Surrogate-model predictions (not first-principles results):

## Gd/InGaAs2(110) stack
ML-DFT-r2SCAN results
interface energy: -3.6 J m-2